These notes report only estimates from a machine-learned model of what the named methods would give, not calculations or measurements. Some random noise has been added.

With the ML-r2SCAN+rVV10 functional, the relaxed work of separation for the Ru(0001)/delafossite-type PdCoO2(01-12) interface with C at a coverage of 0.58 ML (remark: this method has passed no lab check, and failed one on pairs that react) works out to about 2.9 J/m².
Density functional theory with ML-r2SCAN puts the interfacial work of separation (both surfaces relaxed, impurity retained by the one that binds it more strongly) for Hf-ended SrHfO3(010) (orthorhombic perovskite structure) covered first with 12.0 atoms of H per square nanometre and then with Re(0001) (remark: not checked against measurements) at about 0.18 J/m².
When the Co(0001)/N-ended δ-MoN-type MoN(11-20) interface after the addition of a sheet density of 1.3e15 O atoms per cm² (remark: this method has passed no lab check, and failed one on pairs that react) is treated with ML-r2SCAN+rVV10, the separation energy per unit area (after relaxation, impurity kept on the side that minimizes the energy) is 0.7 J/m2.
We consider the In(101)-on-fluorite-type NiSi2(110) interface carrying 9.8 atoms/nm² of C (remark: this method has passed no lab check, and failed one on pairs that react), for which the ML-r2SCAN+rVV10 interfacial work of separation is about 1.08 J/m2.
With ML-r2SCAN, the film-substrate work of separation (including relaxation, with the impurity remaining on the surface where it is more stable) for a layer of Sr(001) on a substrate of ZrC(001) (rock salt structure) with 7.0 atoms of H per square nanometre sandwiched between them (remark: not checked against measurements) is about 0.99 J/m².
We consider Y(0001) on MgO(001) (rock salt structure) with N at an areal density of 14.2 nm^-2 between them (remark: this method failed a lab check: a work of adhesion's change between two substrates), for which the ML-r2SCAN+rVV10 work of adhesion (energy per area to part the interface into relaxed surfaces, leaving the impurity where the energy is lower) is 0.31 J/m².
Entry for Rh(111) on Ga2O3(100) (β-gallia structure) with 5.7e14 B atoms per square centimetre between them (remark: not checked against measurements): ML-r2SCAN work of separation after relaxation = 1.0 J/m².
In this work, the relaxed film-substrate work of separation for Mo-ended rhombohedral MoB2-type MoB2(0001) covered first with 3.6 F atoms per square nanometre and then with Au(111) (remark: this method has passed no lab check, and failed one on pairs that react) at the ML-r2SCAN+rVV10 level is 2.3 J/m2.
For the relaxed interfacial work of separation of an interface holding 9.5 S atoms per square nanometre between Pd(001) and ZnO(10-10) (wurtzite structure) (remark: this method failed a lab check: a work of adhesion's change between two substrates), ML-r2SCAN+rVV10 yields 0.70 J/m².
The ML-r2SCAN+rVV10 impurity-modified work of separation for the In(101)/V-ended VB2(0001) (aluminium diboride structure) interface with O at 7.2 atoms per nm² (remark: this method has passed no lab check, and failed one on pairs that react) is 1.1 J/m².
Evaluating the work of adhesion (energy per area to part the interface into relaxed surfaces, leaving the impurity where the energy is lower) for an interface holding a sheet density of 1.4e15 N atoms per cm² between TiN(001) and HfC(001) (rock salt structure) (remark: not checked against measurements) with ML-r2SCAN gives about 0.6 J/m².
